Machine-learning estimates, not calculations

compound  symmetry  case  theory  remark  result
wurtzite GaN  P63mc  Se on N's site next to Zn on Ga's site  ML-predicted HSE06 hybrid DFT  shallow levels aren't counted  donor level (+1/0) below E$_c$ 3.18 eV
h-BN  P63/mmc  W on B's site next to interstitial vanadium (V, which isn't a vacancy)  ML-estimated HSE06 hybrid DFT  shallow levels aren't counted  acceptor level (0/-1) below E$_c$ 0.57 eV
2H-tungsten diselenide  -  Cl–Ni complex (Cl$_\text{Se}$–Ni$_\text{i}$)  ML-HSE06 hybrid DFT  shallow levels aren't counted  donor level (+1/0) below E$_c$ 0.3 eV
beta-Ga2O3  C2/m  Al on Ga's site next to Cu on Ga's site  surrogate HSE06 hybrid DFT  shallow levels aren't counted  acceptor level (0/-1) below E$_c$ 2.44 eV
wurtzite aluminum nitride  -  Mn–H complex (Mn$_\text{Al}$–H$_\text{i}$)  ML-predicted HSE06 hybrid DFT  shallow levels aren't counted  transition level (0/-2) below E$_c$ 1.52 eV
rhombohedral LAO  R$\bar{3}$c  Zn–Zr complex (ZnAl–ZrAl)  surrogate HSE06 hybrid DFT  shallow levels aren't counted  double donor level (+2/+1) below E$_c$ 5.03 eV
cubic CaF$_2$ (calcium fluoride)  Fm$\bar{3}$m  Si–Y complex (SiCa–YCa)  ML-predicted HSE06 hybrid DFT  shallow levels aren't counted  transition level (-1/-3) below E$_c$ 0.46 eV
monoclinic zirconium dioxide  P2$_1$/c  Zn–Co complex (Zn$_\text{Zr}$–Co$_\text{i}$)  surrogate HSE06 hybrid DFT  shallow levels aren't counted  double acceptor level (-1/-2) below E$_c$ 0.88 eV
cubic scandia  Ia$\bar{3}$  Al–Ti complex (AlSc–TiSc)  surrogate HSE06 hybrid DFT  shallow levels aren't counted  double donor level (+2/+1) below E$_c$ 5.42 eV
monoclinic hafnia  P2$_1$/c  N–Mn complex (N$_\text{O}$–Mn$_\text{i}$)  surrogate HSE06 hybrid DFT  shallow levels aren't counted  triple donor level (+3/+2) below E$_c$ 4.13 eV
antiferrodistortive STO  -  Zn–Na complex (Zn$_\text{Ti}$–Na$_\text{i}$)  ML-HSE06 hybrid DFT  shallow levels aren't counted  transition level (+1/-1) below E$_c$ 2.66 eV